# Machine-learning estimates for known or invented materials

At the ML-HSE06 with spin–orbit coupling level, an In0.0625Al0.8125Ga0.125As/Si0.09375Ge0.875In0.03125 heterostructure (substrate: Si0.9375Ge0.0625(001)) (remark: this method failed a lab check) shows a CBO (Si0.09375Ge0.875In0.03125 relative to In0.0625Al0.8125Ga0.125As) of 0.12 eV. At the ML-HSE06 with spin–orbit coupling level, a Ge0.21875Si0.78125/Ge0.40625Si0.59375 heterostructure (substrate: Si0.5Ge0.5(001)) (remark: this method failed a lab check) shows a CBO (Si0.59375Ge0.40625 relative to Si0.78125Ge0.21875) of 0.18 eV. According to ML-HSE06 with spin–orbit coupling, a Ga0.6875In0.3125As/MgS heterostructure (substrate: In0.3125Ga0.6875As(001)) (remark: this method failed a lab check) has a CBO (MgS relative to In0.3125Ga0.6875As) of 1.01 eV. At the ML-HSE06 with spin–orbit coupling level, a Hg0.0625Cd0.9375S0.75Te0.25/In0.9375Al0.0625As0.5625Sb0.4375 heterostructure (substrate: GaSb(001)) (remark: this method failed a lab check) shows a CBO (In0.9375Al0.0625As0.5625Sb0.4375 relative to Hg0.0625Cd0.9375S0.75Te0.25) of -0.07 eV. According to ML-HSE06 with spin–orbit coupling, a Ga0.625In0.375As/Al0.125In0.875As heterostructure (substrate: GaP0.5Sb0.5(001)) (remark: this method failed a lab check) has a CBO (In0.875Al0.125As relative to In0.375Ga0.625As) of -0.05 eV. At the ML-HSE06 with spin–orbit coupling level, a GaSb/Al0.75In0.25Sb heterostructure (substrate: In0.125Al0.875Sb(001)) (remark: this method failed a lab check) shows a CBO (In0.25Al0.75Sb relative to GaSb) of 0.69 eV. According to ML-HSE06 with spin–orbit coupling, a GaSb/Al0.25In0.75P heterostructure (substrate: InP(110)) (remark: this method failed a lab check) has a CBO (In0.75Al0.25P relative to GaSb) of -0.17 eV. According to ML-HSE06 with spin–orbit coupling, Hg0.5625Cd0.4375S0.75Se0.25/Al0.1875Ga0.8125As0.6875Sb0.3125 on InP(001) (remark: this method failed a lab check) has a CBO (Al0.1875Ga0.8125As0.6875Sb0.3125 relative to Hg0.5625Cd0.4375S0.75Se0.25) of 0.99 eV.